Estimates for ideal, clean interfaces

{"compound": "Re(0001) on Ti-ended Ti3SiC2(0001) (312 MAX structure)", "method": "surrogate r2SCAN+rVV10", "remark": "this method has passed no lab check, and failed one on pairs that react", "interface separation energy [J/m2]": 5.22}